Machine-learned estimates follow: all values approximate what the named method would give, and none is a calculation or measurement. Some random noise has been added.

Turning to an overlayer of Os(0001) on δ-MoN-type MoN(10-10) with 0.20 ML of Mg at the buried interface (remark: not checked against measurements), the estimated r2SCAN relaxed separation work (lower of the values for leaving the impurity on the film or on the substrate) amounts to 0.8 J/m².
Density functional theory with estimated r2SCAN puts the segregation energy (best interface site versus semiconductor bulk, negative values favour pile-up) for interstitial Fe at the interface that Si(001) forms with Cr3Si (remark: an idealized interface) at -2.76 eV.
[estimated HSE06] The binding energy (neutral pair relative to its separate neutral parts, positive if bound) for S on the O sublattice with Te on the O sublattice as its nearest neighbour in α-quartz SiO2 is -0.5 eV.
With exchange and correlation described by estimated r2SCAN, the relaxed separation energy per unit area for the Bi(0001)-on-NiSi(111) (MnP structure) interface carrying 2.00 ML of B (remark: not checked against measurements) is 0.4 J/m².
